Machine-learning estimates, not calculations

Crystal, Symmetry, Case, Functional, Eb for EF at midgap (energy released on pairing) [eV]
C, Fd-3m, Be on C's site next to interstitial N, surrogate HSE06, 3.2